Surrogate-model predictions

[surrogate r2SCAN+rVV10] I4/mcm Nb5Ge3(110) on R3m InSe(0001) (remark: this method failed a lab check: work of separation): work of separation = 1.8 J/m²
[surrogate r2SCAN+rVV10] vanadium(110)–lithium phosphate (110) (lithiophosphate type) interface (remark: this method failed a lab check: a work of adhesion's change between two substrates): work of separation = 0.8 J/m²
[surrogate r2SCAN+rVV10] tetragonal copper dialuminide (110)/orthorhombic disilicon dinitride oxide (010) (remark: this method failed a lab check: work of separation): work of separation = 2.4 J/m²
[surrogate r2SCAN+rVV10] cubic LaNi2(110)/MAX-phase V2GaC(0001): work of separation = 3.8 J/m²
[surrogate r2SCAN+rVV10] hexagonal lanthanum bromide (10-10)/tetragonal lanthanum copper oxyselenide (100): work of separation = 0.4 J/m²
[surrogate r2SCAN+rVV10] MgCu2-type ZrW2(110)/L12 trinickel silicide (100): work of separation = 5.2 J/m²
[surrogate r2SCAN+rVV10] cubic TmMg(110)/M-LiTa3O8(110) (remark: this method failed a lab check: work of separation): work of separation = 2.6 J/m²
[surrogate r2SCAN+rVV10] cubic copper tantalum sulfide (100)/B3 beryllium telluride (100): work of separation = 1.1 J/m²
[surrogate r2SCAN+rVV10] hexagonal cobalt(10-11)/orthorhombic Cu3AsS4(010) (remark: this method failed a lab check: work of separation): work of separation = 2.5 J/m²
[surrogate r2SCAN+rVV10] CaCu5-type ThIr5(10-10)/hexagonal hafnium diboride (0001): work of separation = 6.1 J/m²
[surrogate r2SCAN+rVV10] tetragonal Si3Ge(112) [diamond structure (110)]/tetragonal InGaP2(100) [zincblende (110)]: work of separation = 2.5 J/m²
[surrogate r2SCAN+rVV10] B2 TbZn(110)/orthorhombic lanthanum yttrium oxide (100) (remark: this method failed a lab check: work of separation): work of separation = 1.7 J/m²
[surrogate r2SCAN+rVV10] hexagonal Nb4AlC3(0001)/monoclinic Nb2Se(001): work of separation = 2.6 J/m²
[surrogate r2SCAN+rVV10] half-Heusler ThNiSn(110)/orthorhombic aluminum tantalate (010): work of separation = 1.4 J/m²
[surrogate r2SCAN+rVV10] cubic LaPd3(100)/trirutile zinc antimonate (100) (remark: this method failed a lab check: work of separation): work of separation = 2.7 J/m²
[surrogate r2SCAN+rVV10] hexagonal copper(II) sulfide (0001)/body-centered cubic tungsten(100): work of separation = 4.5 J/m²
[surrogate r2SCAN+rVV10] L12 PaIr3(100)/rhombohedral NaHoS2(10-14) (remark: this method failed a lab check: work of separation): work of separation = 1.8 J/m²
[surrogate r2SCAN+rVV10] P63/mmc VP(10-10) on P4/nmm CaHCl(001) (remark: this method failed a lab check: work of separation): work of separation = 0.2 J/m²
[surrogate r2SCAN+rVV10] tetragonal dimolybdenum boride (001)/tetragonal niobium phosphide (103): work of separation = 4.3 J/m²
[surrogate r2SCAN+rVV10] body-centered cubic tantalum(100)/rhombohedral zinc metastannate (11-20) (remark: this method failed a lab check: work of separation): work of separation = 3.9 J/m²
[surrogate r2SCAN+rVV10] 3C-Ag(110)/L-Mg2NF(100) (remark: this method failed a lab check: work of separation): work of separation = 1 J/m²
[surrogate r2SCAN+rVV10] orthorhombic dinickel silicide (100)/hexagonal ZrNi3(10-11): work of separation = 4.5 J/m²
[surrogate r2SCAN+rVV10] Os(0001) on BaF2(111) (fluorite structure) (remark: this method failed a lab check: a work of adhesion's change between two substrates): work of separation = 0.7 J/m²
[surrogate r2SCAN+rVV10] orthorhombic Ti9Se2(010)/cubic trivanadium silicide (100): work of separation = 3.2 J/m²